Surrogate-model predictions

Crystal, Theory, Remark, Ideal work of separation [J m⁻²]
hexagonal NbN(10-10) on cubic Mo3Ge(110), ML-estimated r2SCAN+rVV10, -, 3.5
trigonal Ta2C(01-11) on hexagonal LiO(0001), ML-estimated r2SCAN+rVV10, this method failed a lab check: work of separation, 6.2
stannite Cu2CdSnTe4(101) on orthorhombic TlF3(010), ML-estimated r2SCAN+rVV10, -, 1.1
4H SiC(11-20) on orthorhombic FeP2(010), ML-estimated r2SCAN+rVV10, -, 3.1
hexagonal BaAg5(11-21) on orthorhombic Pb3O4(100), ML-estimated r2SCAN+rVV10, this method failed a lab check: work of separation, 1.2
R-3m Ba2PCl(01-12) on P3221 SiO2(10-10), ML-estimated r2SCAN+rVV10, -, 1.2
α-Mg3Sb2(10-11) on α-GaGeTe(0001), ML-estimated r2SCAN+rVV10, -, 0.2
cubic BP(100) on tetragonal ZnF2(100), ML-estimated r2SCAN+rVV10, -, 1
α-Al(110) on SiO2(110) (I-42d), ML-estimated r2SCAN+rVV10, this method failed a lab check: work of separation, 1.6
Sb(0001)–KBr(001) interface, ML-estimated r2SCAN+rVV10, this method failed a lab check: a work of adhesion's change between two substrates, 0.2
hexagonal WB2(10-12) on CrB-type NiB(010), ML-estimated r2SCAN+rVV10, -, 3.6
cubic TmAu(100) on monoclinic TiS3(001), ML-estimated r2SCAN+rVV10, this method failed a lab check: work of separation, 3